formula & functional & remark & work of adhesion (Wad) [J/m^2] \\
\hline
bilayer TaI2 & ML-r2SCAN+rVV10 & this method failed a lab check & 0.255 \\
TaCdTe2 bilayer & ML-r2SCAN+rVV10 & this method failed a lab check & 0.379 \\
ZnSbS3 bilayer & ML-r2SCAN+rVV10 & this method failed a lab check & 0.332 \\
NbS2Br2 bilayer & ML-r2SCAN+rVV10 & this method failed a lab check & 0.224 \\
Y3S4 bilayer & ML-r2SCAN+rVV10 & this method failed a lab check & 0.297 \\
INbS bilayer & ML-r2SCAN+rVV10 & this method failed a lab check & 0.290 \\
BiI2 bilayer & ML-r2SCAN+rVV10 & this method failed a lab check & 0.194 \\
ZnAsSe3 bilayer & ML-r2SCAN+rVV10 & this method failed a lab check & 0.275 \\